Machine-learning estimates, not calculations

ML-predicted r2SCAN+rVV10 gives Au (111) grown on AlB2 (10-11) a work of separation of 2.25 J m⁻².